ML estimates for known or invented materials

At the ML-DFT-r2SCAN level, orthorhombic NH₄N₅ (ammonium pentazolate) (space group Pcca, no. 54) shows a band gap E_g neglecting spin-orbit coupling (r2SCAN) of 5.9 eV.
At the ML-DFT-r2SCAN level, tetragonal CsKHgO₂ (space group I4mm, no. 107) shows a band gap E_g neglecting spin-orbit coupling (r2SCAN) of 2.5 eV.
According to ML-DFT-r2SCAN, monoclinic In(TeO₃)F (space group P2₁/m, no. 11) has a band gap E_g neglecting spin-orbit coupling (r2SCAN) of 3.6 eV.
According to ML-DFT-r2SCAN, monoclinic Ba₂P₇Br (space group P2₁/m, no. 11) has a band gap E_g neglecting spin-orbit coupling (r2SCAN) of 1.8 eV.
According to ML-DFT-r2SCAN, Cu2GeSeS2 (space group Cmc21) has a band gap E_g neglecting spin-orbit coupling (r2SCAN) of 0.4 eV.
According to ML-DFT-r2SCAN, rhombohedral Ba₁₆Tl₇Ag₇PdSe₁₅S₁₄ (space group R-3m, no. 166) has a band gap E_g neglecting spin-orbit coupling (r2SCAN) of 0.7 eV.
At the ML-DFT-r2SCAN level, monoclinic RbLiNd₂Mo₄O₁₆ (space group C2/c, no. 15) (remark: 4f levels left out) shows a band gap E_g neglecting spin-orbit coupling (r2SCAN) of 3.8 eV.
At the ML-DFT-r2SCAN level, triclinic CaSO₅ (space group P1, no. 1) shows a band gap E_g neglecting spin-orbit coupling (r2SCAN) of 4.2 eV.